AsCu<sub>6</sub>NS<sub>6</sub> (R3) by ML-r²SCAN -> hole polaron mass 0.9 m_e
Bi4S3Se3 (R3m) by ML-r²SCAN+rVV10 and r²SCAN -> hole polaron mass 0.8 m_e
La2SeS2 (Pnma) by ML-r²SCAN+rVV10 and r²SCAN -> hole polaron mass 1.1 m_e
B<sub>2</sub>Ba<sub>3</sub>O<sub>6</sub> (C2/m) by ML-r²SCAN -> hole polaron mass 7 m_e